C6Sr4Ta3Zn2Zr (P2/m); ML-DFT (PBEsol); predicted band gap: 0.00 eV